Predictions of a model fitted to DFT for known or invented materials (not simulated directly):

When orthorhombic KCuAlF6 in Pnma is calculated with ML-r2SCAN shifted to the HSE06 gap, the Abbe's number is 80.

When triclinic C12Br7CuF5N in P-1 is calculated with ML-r2SCAN+rVV10 shifted to the HSE06 gap, the Abbe's number is 18.3.

When Ra2VCdF10 in P2/c is calculated with ML-r2SCAN+U shifted to the HSE06 gap, the Abbe's number is 57.5.

When monoclinic MnSe2O5 in C2/c is calculated with ML-r2SCAN+U shifted to the HSE06 gap, the Abbe's number is 25.5.

When tetragonal Fr2RbSr2F7 in I4/mmm is calculated with ML-r2SCAN shifted to the HSE06 gap, the Abbe's number is 82.

When monoclinic CsSrBe2AlF10 in C2/m is calculated with ML-r2SCAN shifted to the HSE06 gap, the Abbe's number is 121.

When C10H8F2O4Se in P-1 is calculated with ML-r2SCAN+rVV10 shifted to the HSE06 gap, the Abbe's number is 18.9.

We ran ML-r2SCAN shifted to the HSE06 gap on orthorhombic NaTaWO6 in Imma and found that its Abbe's number is 18.8.

When triclinic Eu3AuO6 in P-1 is calculated with ML-r2SCAN shifted to the HSE06 gap, the Abbe's number is 11.1.

When orthorhombic C10Au8CdCl2N2 in Pban is calculated with ML-r2SCAN+rVV10 shifted to the HSE06 gap, the Abbe's number is 9.9.

We ran ML-r2SCAN shifted to the HSE06 gap on triclinic K6TaNbS4O4 in P1 and found that its Abbe's number is 18.5.

When monoclinic Na4Fe2S5 in P21/c is calculated with ML-r2SCAN+U shifted to the HSE06 gap, the Abbe's number is 6.06.

When Ag3CrO4F in I4/mmm is calculated with ML-r2SCAN shifted to the HSE06 gap, the Abbe's number is 6.3.

When triclinic Fr2Am2Te3WO16 in P1 is calculated with ML-r2SCAN shifted to the HSE06 gap, the Abbe's number is 21.1.

We ran ML-r2SCAN shifted to the HSE06 gap on monoclinic GaZrF7 in P21/c and found that its Abbe's number is 82.

We ran ML-r2SCAN shifted to the HSE06 gap with spin–orbit coupling on Rb6IBrCl4 in P-3m1 and found that its Abbe's number is 38.4.

We ran ML-r2SCAN+U shifted to the HSE06 gap on tetragonal Rb2NbF4 in I4/mmm and found that its Abbe's number is 30.4.

We ran ML-r2SCAN shifted to the HSE06 gap on trigonal SrPd(PO4)2 in P-3 and found that its Abbe's number is 10.9.

We ran ML-r2SCAN shifted to the HSE06 gap on monoclinic K2Tb2CeO6 in C2/m and found that its Abbe's number is 33.8.

We ran ML-r2SCAN+rVV10 shifted to the HSE06 gap on monoclinic chlorobenzoic acid in C2/m and found that its Abbe's number is 17.1.

We ran ML-r2SCAN shifted to the HSE06 gap on ZnAl2O2(OH)4 in C2/c and found that its Abbe's number is 75.

When trigonal Ca4Sb2O9 in P-3m1 is calculated with ML-r2SCAN shifted to the HSE06 gap, the Abbe's number is 40.1.

When LiLuO2 in I41/amd is calculated with ML-r2SCAN with independent particles and HSE06's gap, the Abbe's number is 47.7.

When trigonal Pb3Ga3SbGe2O14 in P321 is calculated with ML-r2SCAN shifted to the HSE06 gap, the Abbe's number is 29.8.

We ran ML-r2SCAN shifted to the HSE06 gap on monoclinic CaLuF5 in C2/c and found that its Abbe's number is 104.

We ran ML-r2SCAN+rVV10 shifted to the HSE06 gap on Cs3InI4 in Cmmm and found that its Abbe's number is 16.3.

When monoclinic Na3NbCdO6 in P2/c is calculated with ML-r2SCAN shifted to the HSE06 gap, the Abbe's number is 19.5.

We ran ML-r2SCAN shifted to the HSE06 gap on monoclinic BiGa(BO3)2 in C2 and found that its Abbe's number is 40.4.

We ran ML-r2SCAN+U+rVV10 shifted to the HSE06 gap on W2OF7 in Pc and found that its Abbe's number is 10.0.

We ran ML-r2SCAN+U shifted to the HSE06 gap on monoclinic Cs2ScCr4BiAs4O20 in P21/c and found that its Abbe's number is 36.3.

We ran ML-r2SCAN shifted to the HSE06 gap on orthorhombic K5SbS4Cl2 in Pmm2 and found that its Abbe's number is 17.9.

When tetragonal Ba3YMgH7O8 in I-4m2 is calculated with ML-r2SCAN shifted to the HSE06 gap, the Abbe's number is 49.6.